# Learned estimates of DFT results (not simulated directly)

Calculations on amorphous Ge22Si44Se26S8 with ML-HSE06 (remark: a learned potential made the glass) yield an estimated gap without tail states of 1.9 eV.